Estimated by a model fitted to DFT

crystal & method & remark & result \\
\hline
Pm-3m ZrIr3(111) on P42/mnm MoO2(100) & estimated r²SCAN+rVV10 & - & work of separation (WoS) 2.7 J m-2 \\
Cd(0001) on top of rhenium trioxide-structured ReO$_3$(110) & estimated r²SCAN+rVV10 & this method has passed no lab check, and failed one on pairs that react & interfacial cleavage energy 0.58 J m-2 \\
TiSi$_2$(021) (Cmcm)/cubic LaPb$_3$(110) & estimated r²SCAN+rVV10 & - & work of separation (WoS) 1.68 J m-2 \\
Fm-3m Pb(111) on I4/mmm MoSi2(101) & estimated r²SCAN+rVV10 & - & work of separation (WoS) 1.65 J m-2 \\